Surrogate-model predictions

Q: What does estimated HSE06 give for Sb on the Si site paired with Cu at an interstitial site in zircon-type ZrSiO4 (remark: shallow levels aren't counted)?
A: The (2+/0) defect level above the top of the valence band is 4.14 eV.

Q: What does ML-HSE06 give for a vacancy on the N sublattice paired with Mn at an interstitial site in wurtzite gallium mononitride (P63mc) (remark: shallow levels aren't counted)?
A: The (3+/2+) defect level below the bottom of the conduction band is 2.56 eV.

Task: estimate the surrogate HSE06 result for Ge on the Al site paired with H at an interstitial site in zinc-blende aluminium arsenide.
Answer: complex binding energy (neutral pair from neutral constituents, > 0 is attractive) 2.3 eV

Q: What does estimated HSE06 give for C on the O site paired with a vacancy on the Ga sublattice in beta-gallia (C2/m) (remark: shallow levels aren't counted)?
A: The (4+/3+) defect level above the top of the valence band is 1.6 eV.

Q: What does ML-HSE06 give for Li on the La site paired with Zn on the La site in hexagonal lanthanum(III) oxide (P-3m1)?
A: The complex binding energy (Li_{La}^{2-} + Zn_{La}^{1-} -> (Li_{La}-Zn_{La})^{3-}, > 0 is attractive) is 0.07 eV.

Task: estimate the ML-HSE06 result for C at an interstitial site paired with H at an interstitial site in tungstenite (tungsten(IV) sulfide) (P63/mmc).
Answer: complex binding energy (C_{i}^{0} + H_{i}^{1+} -> (C_{i}-H_{i})^{1+}, > 0 is attractive) 2.25 eV

Q: What does surrogate HSE06 give for Y on the Zr site paired with Li at an interstitial site in baddeleyite (zirconium oxide) (remark: shallow levels aren't counted)?
A: The (0/1−) defect level above the top of the valence band is 5.2 eV.

Q: What does ML-HSE06 give for Se on Si's site next to interstitial C in 4H-SiC (P63mc) (remark: shallow levels aren't counted)?
A: The (0/1−) defect level above the top of the valence band is 3.03 eV.

Task: estimate the ML-HSE06 result for Li at an interstitial site paired with Li at an interstitial site in diamond cubic elemental silicon.
Answer: complex binding energy (neutral pair from neutral constituents, > 0 is attractive) -0.03 eV

Q: What does ML-HSE06 give for a vacancy on the In sublattice paired with a vacancy on the In sublattice in bixbyite indium sesquioxide (Ia-3)?
A: The complex binding energy (V_{In}^{0} + V_{In}^{1+} -> (V_{In}-V_{In})^{1+}, > 0 is attractive) is 1.43 eV.

Task: estimate the estimated HSE06 result for I on the N site paired with O on the N site in w-aluminium nitride.
Answer: complex binding energy (I_{N}^{2+} + O_{N}^{1+} -> (I_{N}-O_{N})^{3+}, > 0 is attractive) -0.77 eV

Q: What does estimated HSE06 give for P on the Ti site paired with Re on the Ti site in anatase titanium(IV) oxide (remark: shallow levels aren't counted)?
A: The (4+/3+) defect level above the top of the valence band is 2.69 eV.

Task: estimate the estimated HSE06 result for F on O's site next to P on O's site in α-quartz SiO2 (P3221).
Answer: complex binding energy (neutral pair from neutral constituents, > 0 is attractive) 4.31 eV

Task: estimate the surrogate HSE06 result for S_{i} diffusion in fluorite-type calcium difluoride (q = 0).
Answer: migration barrier 0.72 eV

Q: What does ML-predicted HSE06 give for Ge on the Si site paired with Sn on the Hf site in tetragonal hafnium(IV) silicate (HfSiO4) (I41/amd)?
A: The complex binding energy (Ge_{Si}^{0} + Sn_{Hf}^{2-} -> (Ge_{Si}-Sn_{Hf})^{2-}, > 0 is attractive) is 0.16 eV.

Q: What does ML-estimated HSE06 give for Sc on the W site paired with Ti on the W site in 2H-tungsten(IV) selenide (remark: shallow levels aren't counted)?
A: The (2−/3−) defect level below the bottom of the conduction band is 0.3 eV.